trigonal K4Na2ScGaF12 (No. 163) was studied in ML-r²SCAN shifted to the HSE06 gap, where its refractive index at 589 nm equals 1.40.
Within an ML model of an independent-particle absorption spectrum (r²SCAN+rVV10, shifted to G0W0's gap), tetragonal Mg3BeTe4 (No. 121) is found to have a refractive index at 589 nm of 2.47.
trigonal SrCuRuO6 (No. 163) was studied in ML-r²SCAN shifted to the HSE06 gap, where its refractive index at 589 nm equals 3.26.
Within ML-r²SCAN+rVV10 shifted to the HSE06 gap, Fr2KAsBr6 (Iba2) is found to have a refractive index at 589 nm of 2.06.
LiBiHgF6 (P-31c) was studied in ML-r²SCAN shifted to the HSE06 gap, where its refractive index at 589 nm equals 1.73.
Within ML-r²SCAN+rVV10 shifted to the HSE06 gap, monoclinic BaSnS2 (No. 8) is found to have a refractive index at 589 nm of 3.31.
Within ML-r²SCAN shifted to the HSE06 gap, monoclinic Ba2GeH7 (No. 15) is found to have a refractive index at 589 nm of 2.13.
rhombohedral NaPbF3 (No. 161) was studied in ML-r²SCAN shifted to the HSE06 gap with spin–orbit coupling, where its refractive index at 589 nm equals 1.73.
Within ML-r²SCAN+rVV10 shifted to the HSE06 gap, C14H12N2O6Mn (C2/c) is found to have a refractive index at 589 nm of 1.80.
tetragonal BaLa2Te4 (No. 122) was studied in ML-r²SCAN+rVV10 shifted to the HSE06 gap, where its refractive index at 589 nm equals 3.63.
monoclinic Sn2InAlCl4 (No. 8) was studied in ML-r²SCAN+rVV10 shifted to the HSE06 gap, where its refractive index at 589 nm equals 2.88.
Within ML-r²SCAN+rVV10 shifted to the HSE06 gap, Ag2TlInI6 (R-3) is found to have a refractive index at 589 nm of 2.53.
Within ML-r²SCAN shifted to the HSE06 gap, trigonal Li6Hf2Mg8W6O33 (No. 165) is found to have a refractive index at 589 nm of 2.06.
Within ML-r²SCAN+rVV10 shifted to the HSE06 gap, triclinic C10H18Cl2CoN6 (No. 2) is found to have a refractive index at 589 nm of 1.67.
cubic BaSr3F8 (No. 221) was studied in ML-r²SCAN shifted to the HSE06 gap, where its refractive index at 589 nm equals 1.48.
Ge2H16PbC10O6 (P1) was studied in ML-r²SCAN+rVV10 shifted to the HSE06 gap, where its refractive index at 589 nm equals 1.78.